# Predictions of a model fitted to DFT for possibly hypothetical materials

At the ML-DFT (r2SCAN) level, Fe–B glass (25 at.% Fe and 75 at.% B) (remark: a learned potential made the glass) shows a mass per unit volume of 5.7 g/cm³.